Q: What does ML-DFT-HSE06 give for Rb8NiPb7O12 (space group C2/c)?
A: The predicted E_gap is 2.31 eV.

Q: What does ML-DFT-HSE06 give for Ba3BiTe2O9 (space group Imm2)?
A: The predicted E_gap is 0.00 eV.

Task: estimate the ML-DFT-HSE06 result for Sn3Ti4Ir4GaSi4 (space group P-43m).
Answer: predicted E_gap 0.00 eV

Task: estimate the ML-DFT-HSE06 result for CaZrSe2 (space group R-3m).
Answer: predicted E_gap 0.00 eV

Task: estimate the ML-DFT-HSE06 result for KZn7Pd7NbF48 (space group P1).
Answer: predicted E_gap 3.35 eV

Q: What does ML-G0W0 with spin-orbit coupling give for Al2Zn2In4Se11 (space group Pc)?
A: The predicted E_gap is 2.35 eV.

Q: What does ML-DFT-HSE06 give for CaEuAg2Se2F2 (space group P1)?
A: The predicted E_gap is 1.33 eV.

Q: What does ML-DFT-HSE06 give for HfRu2Ir2Ga2Al (space group R3m)?
A: The predicted E_gap is 0.00 eV.